Estimates from a network trained on simulations for known or invented materials (not first-principles results)

| formula | space group | system | functional | remark | result |
|---|---|---|---|---|---|
| CsSrCu₂AsF₁₄ | C2/c | - | ML-r²SCANh | - | formation energy -2.39 eV per atom |
| HfZrGe₂ | P4mm | paired Hf-on-Zr and Zr-on-Hf antisites, charge: 0 | ML-r2SCAN | - | energy cost of swapping two nearby atoms 0.01 eV |
| C₇H₈ClNO₆ | P1̄ | - | ML-r2SCAN | - | formation energy -0.40 eV per atom |
| CaIn2Si3O10 | P21/m | at 300 K | ML-r2SCAN | - | monoisotopic lattice thermal conductivity 4.5 W m⁻¹ K⁻¹ |
| a-Hf₀.₆Ta₀.₄O₁.₆N₀.₄/gallium nitride insulator-semiconductor interface | - | - | ML-r²SCAN with hybrid band edges | a learned potential made the glass; this method failed a lab check | conduction band step from GaN to Hf₀.₆Ta₀.₄O₁.₆N₀.₄ 1.01 eV |
| nickel antimonide/6H-SiC(0001) Schottky contact | - | - | ML-r²SCAN with HSE06 band edges | this method failed a lab check | n-type Schottky barrier height 0.98 eV |
| MgS0.9375Se0.0625/Al0.625Ga0.375P0.3125Sb0.6875 on InP(110) | - | - | ML-HSE06+SOC | this method failed a lab check | valence band step from Al₀.₆₂₅Ga₀.₃₇₅P₀.₃₁₂₅Sb₀.₆₈₇₅ to MgS₀.₉₃₇₅Se₀.₀₆₂₅ -2.40 eV |
| Be3Co4Si8 | Pm-3m | - | ML-PBEsol | - | shear modulus 75 GPa |